Surrogate-model predictions

{"formula": "monoclinic ZrO2", "sg": "P21/c", "case": "Sc on Zr's site next to interstitial Co", "xc": "surrogate HSE06", "E_b (energy cost of separating the pair) for (Sc_Zr–Co_i) (q = 0) from Sc_Zr (q = -1) + Co_i (q = +1) [eV]": 0.45}
{"formula": "alpha-aluminum(III) oxide", "case": "Mn_i-Zn_Al", "xc": "ML-HSE06", "E_b (energy cost of separating the pair) for Fermi level at the conduction band minimum [eV]": 0.02}